Estimates for ideal, clean interfaces

Calculations on 413 MAX phase AlTi4N3 (0001) on 4H SiC (0001)B with surrogate r2SCAN+rVV10 (remark: this method failed a lab check: work of separation) yield a work of separation of 6.14 J/m².
Calculations on hexagonal MoC (10-10) on hexagonal MoP (10-10) with surrogate r2SCAN+rVV10 yield a work of separation of 2.76 J/m².
With surrogate r2SCAN+rVV10, we obtain for Pm-3n Mo3Si(100) on Fm-3m LaBi(100) a work of separation of 2.32 J/m².
Calculations on TaN (10-10) [P-6m2] on cubic ZrRu (100) with surrogate r2SCAN+rVV10 yield a work of separation of 3.91 J/m².
Calculations on FeSi-type PdGa (100) on tetragonal MoB (001) with surrogate r2SCAN+rVV10 yield a work of separation of 3 J/m².
With surrogate r2SCAN+rVV10, we obtain for Cm AlGa3N4(010) [wurtzite (11-20)] on Pna21 MgSiN2(010) a work of separation of 4.61 J/m².
With surrogate r2SCAN+rVV10, we obtain for cubic YPd3 (110) on trirutile-type Bi2MgO6 (110) (remark: this method failed a lab check: work of separation) a work of separation of 4.61 J/m².
Calculations on R-3m Y2C(10-14) on P42/nmc HfO2(001) with surrogate r2SCAN+rVV10 (remark: this method failed a lab check: work of separation) yield a work of separation of 1.96 J/m².